Estimated by a model fitted to DFT

crystal & symmetry & case & method & remark & result \\
\hline
SiC & P63mc & Co migration by the vacancy mechanism, 4H, on Si's site, paired with a vacancy of Si, charge 0 & ML-r2SCAN meta-GGA & - & migration barrier 4.12 eV \\
gallium nitride & - & silicon hopping between interstitial positions, neutral & surrogate HSE06 hybrid DFT & - & migration barrier 1.37 eV \\
disilicon dinitride oxide & #36 & yttrium–hydrogen complex (Y_Si–H_i) & ML-predicted HSE06 hybrid DFT & shallow levels aren't counted & transition level (0/2-) above Ev 4.87 eV \\
rutile titanium dioxide & - & carbon–iron complex (C_Ti–Fe_Ti) & estimated HSE06 hybrid DFT & - & pair binding energy (C_Ti (q = 0) + Fe_Ti (q = -2) ⇌ (C_Ti-Fe_Ti) (q = -2), > 0 is attractive) 0.36 eV \\
monoclinic hafnium oxide & - & migration of the In_Hf–V_Hf pair, -5 charge state & surrogate r2SCAN meta-GGA & - & migration barrier 2.44 eV \\
HfZrO4 & Pc & P on Hf's site next to Y on Zr's site, an ordered alloy & ML-estimated HSE06 hybrid DFT & shallow levels aren't counted & transition level (2-/4-) above Ev 5.1 eV \\
germanium & - & complex formed by zinc at a substitutional site and a vanadium interstitial & surrogate HSE06 hybrid DFT & shallow levels aren't counted & donor level (+/0) above Ev 0.08 eV \\
zinc-blende boron arsenide & - & chromium hopping between interstitial positions, +2 charge state & ML-r2SCAN meta-GGA & - & migration barrier 2.03 eV \\